Surrogate-model predictions

| Compound | Case | Method | Remark | Transition level ε(8+/6+) measured from the VBM [eV] |
|---|---|---|---|---|
| baddeleyite-type hafnia | silicon–selenium defect pair (Si_Hf–Se_O) | surrogate HSE | shallow levels aren't counted | 0.31 |